{"compound": "α-CdP2(100) covered by rhombohedral Ca2Pt3O8(0001)", "method": "ML-r2SCAN+rVV10 with HSE06 band edges", "valence-band offset (Ca2Pt3O8 minus CdP2) [eV]": -0.9}